Rough figures, taken from calculations and perturbed at random.

Method: approximate r²SCAN; property: 3D migration barrier; structure: Nb migration by the vacancy mechanism in Au (Fm-3m, fcc, on Au's site, paired with a vacancy of Au); value: about 1.73 eV.
The approximate r2SCAN+rVV10 with HSE06 band edges data give the CBO (top layer − the bottom layer) for 1L-LaOCl/1L-MgCl2 as about -0.14 eV.
If approximate HSE06 (VASP, on a learned potential's structure, coarse mesh) is used for a Σ5(210) Ir GB with P_i at site 1, the resulting segregation energy normalised per defect is -2.60 eV.
For ZrNBr on BiI3 (remark: this method failed a lab check: barrier for holes), the approximate r2SCAN+rVV10 with HSE06 band edges VBO (bottom layer − the top layer) is 0.09 eV.
In the approximate r²SCAN description of the silicon–vacancy pair in Ge-I, the binding energy (> 0 is attractive) for (Si_{Ge}-V_{Ge})′′′ from Si_{Ge}^{×} + V_{Ge}′′′ is about -0.19 eV.
Within the approximate r²SCAN approximation, the 3D migration barrier for Y migration by the vacancy mechanism in BN (F-43m, zinc-blende, on B's site, paired with a vacancy of B, charge -3) takes the value 4.58 eV.
Using approximate r2SCAN+rVV10 with HSE06 band edges, we find that the CBO (film − the substrate) for P42/mcm AgTaF6(001) on P21/c TaON(100) is 1.06 eV.
The approximate r2SCAN+rVV10 with HSE06 band edges value of the CBO (film − the substrate) for Si2N2O(110) (Cmc2_1) deposited on La2SiO5(010) (P2_1/c) is 0.9 eV.
Here the segregation energy normalised per defect for a (11-23) ruthenium grain boundary (form 2) containing a monovacancy on the spacious lattice site is given by approximate r2SCAN (VASP, on a learned potential's structure, coarse mesh) as about -0.58 eV.
Approximate r²SCAN puts the three-dimensional diffusion barrier (upper limit) for diffusion of interstitial gallium in YF3 (Pnma, No. 62, orthorhombic, +3 charge state) at about 2.13 eV.
As for C on Si's site next to a vacancy of Si in diamond cubic Si (Fd-3m), the charge-state transition level (0/-) referenced to the VBM with approximate r²SCAN comes out at 0.5 eV.
Estimated lowest energy found at a separation of 4.75 Å relative to the nearest-neighbor pair (charge state 0) for yttrium substituting for hafnium adjacent to fluorine substituting for oxygen in polar orthorhombic HfO2 (Pca2_1, No. 29) (approximate r²SCAN): about 0.2 eV.
The short answer is that the approximate r²SCAN relative energy (In site in bulk-like In0.5Ga0.5P vs. main interface site) for cadmium sitting on gallium or indium sites where the In0.5Ga0.5P layer meets the underlying GaAs(001) (impurity sheet density 1.56×10¹⁴ cm⁻²) is about 0.25 eV.
The approximate PBE0 charge-state transition level (-/2-) referenced to the VBM for Be on Ga's site next to N on O's site in beta-Ga2O3 (C2/m) is 3.9 eV.
If approximate r²SCAN is used for the palladium–vacancy pair moving on the copper sublattice in Cu (Fm-3m, No. 225, fcc), the resulting diffusivity activation energy EA is 2.21 eV.
For an interstitial hydrogen atom adjacent to zirconium substituting for gallium in monoclinic Ga2O3, approximate HSE06 gives the charge-state transition level (2+/0) under the CBM as about -0.04 eV.
